Surrogate-model predictions

Q: What does ML-predicted r2SCAN+rVV10 give for V3Sb(110) [Pm-3n] grown on C(110) [Fd-3m] (remark: this method failed a lab check: work of separation)?
A: The work of separation W_sep is 6.02 J m⁻².

Task: estimate the ML-predicted r2SCAN+rVV10 result for Al(111) [Fm-3m] grown on MgSe(100) [Fm-3m] (remark: this method failed a lab check: work of separation).
Answer: work of separation W_sep 0.42 J m⁻²